# Machine-learning estimates for real and hypothetical materials (not simulated directly)

| compound | theory | remark | contact angle [degrees] |
|---|---|---|---|
| Rh(001)–Fe2P-type Pd2Si(0001) interface | ML-r²SCAN+rVV10 | this method failed a lab check | 74 |
| Co(0001)–Ru-terminated caesium chloride-type RuSi(111) interface | ML-r²SCAN+rVV10 | this method failed a lab check | 63 |